Surrogate-model predictions

When the complex formed by an interstitial hydrogen atom and an interstitial carbon atom in cubic Sc2O3 (space group Ia-3) is calculated with ML-estimated HSE06 hybrid DFT, the binding energy of the complex (energy released on pairing) for EF at midgap is 0.62 eV. When the complex formed by phosphorus at the zirconium position and hafnium at the zirconium position in baddeleyite (ZrO2) is calculated with ML-estimated HSE06 hybrid DFT, the binding energy of the complex (energy released on pairing) for EF at the CBM is 0.06 eV.